These calculated values have been blurred a little, so none is exact.

For the Mo Σ3(112) grain boundary with O substituted at the loose site (2× supercell), the approximate r2SCAN (Ansatz, on a learned potential's structure, mesh ang: 48) GB segregation energy E_seg per defect is about -0.50 eV.
If approximate HSE06 is used for the chlorine-phosphorus pair (Cl(S)–P(S)) in molybdenite (moly disulfide) (#194), the resulting trap depth Ec − Et (0/1-) is about -0.18 eV.
For the magnesium-sulfur pair (Mg(Hf)–S(O)) in monoclinic hafnium(IV) oxide (#14), the metastable trap depth Ec − Et (1-/2-) at the approximate HSE06 level of theory is about 3.51 eV.
Property: change in electron barrier height (ΔΦB,n); system: Si0.5Ge0.5 contacted by amorphous Ti0.33(Si,Ge)0.67 (sample 4) with Al in place of Ge at site 3 of plane 5 (neighboring atoms: 1 Ge, 3 Si); approximate r2SCAN (VASP, relaxed) value: 0.89 eV.
Result for GaAs/In0.0625Al0.9375P0.5625Sb0.4375 on GaAs(110), approximate HSE06+SOC level, VBO (GaAs relative to In0.0625Al0.9375P0.5625Sb0.4375): about -0.09 eV.
For HfN (100)/ML ZrNCl, the unrelaxed work of adhesion at the approximate r2SCAN+rVV10 level of theory is 1.4 J/m^2.
Based on approximate r2SCAN, the ΔE (substituting for Si in bulk Si0.25Ge0.75, relative to the main interface site) for B substituting for Ge or Si at the interface of Ge grown on Si0.25Ge0.75(001) (1.59×10¹⁴ cm⁻²) (remark: the alloy is an ordered stand-in) is estimated at about 0.06 eV.
Going by approximate HSE06, the metastable trap level Et − Ev (0/1-) for the silicon-oxygen pair (Si(N)–O(i)) in beta-trisilicon tetranitride (remark: Si_N–O_i can rearrange into a lower defect) should be about 2.09 eV.
As for migration of the beryllium interstitial in HfO2 (hafnium(IV) oxide) (#14, monoclinic, +2 charge state), the upper limit of the migration energy for three-dimensional diffusion with approximate r2SCAN comes out at 3.16 eV.
For the trap level Et − Ev (1+/0) for the fluorine-vacancy pair (F(O)–Va(Si)) in HfSiO4 (hafnium(IV) silicate) (#141) (remark: F_O–v_Si(+1) can rearrange into a lower defect; the host may rearrange around F_O–v_Si(+1); the host may rearrange around F_O–v_Si(0); F_O–v_Si can rearrange into a lower defect), the approximate PBE0 value is 2.3 eV.
Result for migration of the potassium interstitial in Ge (germanium) (#227, diamond-cubic, +1 charge state), approximate HSE06 level, energy barrier for three-dimensional migration: about 1.9 eV.
For 1L-LaOCl/1L-CH (remark: this method failed a lab check: barrier for holes), the VBO (CH relative to LaOCl) at the approximate r2SCAN+rVV10 with HSE06 band edges level of theory is about 2.7 eV.
